Estimated by a model fitted to DFT

Within ML-estimated r²SCAN+rVV10, TeO2(110) (P41212) on top of Ag3AsS4(010) (Pmn21) is found to have a work of separation of 0.44 J/m².

Within ML-estimated r²SCAN+rVV10, PdSi(011) (Pnma) on top of CaAg(001) (Cmcm) is found to have a work of separation of 2.32 J/m².

NiAl(110) on MgO(110) (rock salt structure) was studied in ML-estimated r²SCAN+rVV10 (remark: this method failed a lab check: a work of adhesion's change between two substrates), where its work of separation equals 1.98 J/m².

Within ML-estimated r²SCAN+rVV10, TiSi(001) (Pnma) on top of Y3TaO7(110) (C2221) (remark: this method failed a lab check: work of separation) is found to have a work of separation of 2.15 J/m².

Within ML-estimated r²SCAN+rVV10, CuSe2(101) (Pnnm) on top of Ba2NF(10-14) (R-3m) (remark: this method failed a lab check: work of separation) is found to have a work of separation of 1.08 J/m².

Within ML-estimated r²SCAN+rVV10, K2PtS2(011) (Immm) on top of CaCN2(11-20) (R-3m) is found to have a work of separation of 0.8 J/m².

Within ML-estimated r²SCAN+rVV10, CuAu3(110) (Pm-3m) on top of Pt3Ge(112) (I4/mcm) is found to have a work of separation of 2.9 J/m².

Within ML-estimated r²SCAN+rVV10, AuI(001) (P42/ncm) on top of Sb2Te2Se(0001) (R-3m) is found to have a work of separation of 0.22 J/m².

Within ML-estimated r²SCAN+rVV10, Pt3Si(11-1) (C2/m) on top of Bi2Se3(0001) (R-3m) (remark: this method failed a lab check: work of separation) is found to have a work of separation of 0.87 J/m².

Li2S(110) (Fm-3m) on top of V2MoO8(010) (Cmm2) was studied in ML-estimated r²SCAN+rVV10, where its work of separation equals 1.17 J/m².

Within ML-estimated r²SCAN+rVV10, P212121 GeF2(101) on P63/mmc BN(0001) is found to have a work of separation of 0.23 J/m².

Nb3B2(100) (P4/mbm) on top of Co2FeAl(100) (Fm-3m) was studied in ML-estimated r²SCAN+rVV10, where its work of separation equals 4.91 J/m².